Estimated by a model fitted to DFT

Q: What does ML-r2SCAN+rVV10 give for P42/mnm CrO2(100) on P-3m1 SrMg2N2(10-11) (remark: this method failed a lab check: work of separation)?
A: The ideal work of separation is 1.7 J m-2.

Task: estimate the ML-r2SCAN+rVV10 result for cubic ThRh₃(110) grown on rhombohedral Al₂O₃(0001) (remark: this method failed a lab check: work of separation).
Answer: ideal work of separation 2.2 J m-2

Task: estimate the ML-r2SCAN+rVV10 result for cubic GaSb(110) grown on tetragonal MgSiAs₂(100).
Answer: ideal work of separation 0.9 J m-2

Task: estimate the ML-r2SCAN+rVV10 result for cubic ScPt₃(110) grown on hexagonal NbSi₂(0001).
Answer: ideal work of separation 4.9 J m-2

Task: estimate the ML-r2SCAN+rVV10 result for AgMg(110) in contact with LaPO₄(001) (remark: this method failed a lab check: a work of adhesion's change between two substrates).
Answer: ideal work of separation 0.8 J m-2

Q: What does ML-r2SCAN+rVV10 give for Os(0001) in contact with Ti-terminated TiB₂(0001) (remark: this method has passed no lab check, and failed one on pairs that react)?
A: The ideal work of separation is 6 J m-2.

Q: What does ML-r2SCAN+rVV10 give for Bi(0001) in contact with KBr(001) (remark: this method failed a lab check: a work of adhesion's change between two substrates)?
A: The ideal work of separation is 0.2 J m-2.

Task: estimate the ML-r2SCAN+rVV10 result for rhombohedral KNdS₂(101̄4) grown on hexagonal AgAlO₂(101̄0).
Answer: ideal work of separation 0.7 J m-2

Task: estimate the ML-r2SCAN+rVV10 result for tetragonal CoF₂(100) grown on cubic ScN(100).
Answer: ideal work of separation 1.7 J m-2

Task: estimate the ML-r2SCAN+rVV10 result for orthorhombic IrGe(011) grown on cubic Sc₃InN(100).
Answer: ideal work of separation 3.1 J m-2

Q: What does ML-r2SCAN+rVV10 give for cubic Ir(111) grown on rhombohedral Bi(011̄2)?
A: The ideal work of separation is 2.7 J m-2.

Q: What does ML-r2SCAN+rVV10 give for cubic Co₂MnSn(100) grown on hexagonal AgAlO₂(101̄0) (remark: this method failed a lab check: work of separation)?
A: The ideal work of separation is 2.1 J m-2.

Task: estimate the ML-r2SCAN+rVV10 result for Fm-3m La(111) on F-43m ZrCoBi(100) (remark: this method failed a lab check: work of separation).
Answer: ideal work of separation 2.4 J m-2

Q: What does ML-r2SCAN+rVV10 give for tetragonal TiAlN₂(001) [rock salt (100)] grown on cubic ZrCoBi(100) (remark: this method failed a lab check: work of separation)?
A: The ideal work of separation is 2.3 J m-2.

Task: estimate the ML-r2SCAN+rVV10 result for cubic LuS(100) grown on cubic YbIn(100).
Answer: ideal work of separation 1.5 J m-2

Task: estimate the ML-r2SCAN+rVV10 result for Cmcm YGe3(010) on P-62m TaN(11-20).
Answer: ideal work of separation 2.9 J m-2